formula  functional  result
R-3c NaNO3(10-14) on Pnnm FeSe2(101)  ML-r²SCAN+rVV10 with HSE06 band edges  valence-band edge of NaNO₃ above that of FeSe₂ -3.2 eV
cubic CaTe(100)/cubic BaSnO₃(110) heterostructure  ML-r²SCAN+rVV10 with HSE06 band edges  valence-band edge of CaTe above that of BaSnO₃ 2.8 eV
R-3 BiI3(0001) on R-3m Bi2Se3(0001)  ML-r²SCAN+rVV10 with HSE06 band edges  valence-band edge of BiI₃ above that of Bi₂Se₃ -0.9 eV
monoclinic MgMoO₄(110)/t-ZrO₂(001) heterostructure  ML-r²SCAN+rVV10 with HSE06 band edges  valence-band edge of MgMoO₄ above that of ZrO₂ 0.1 eV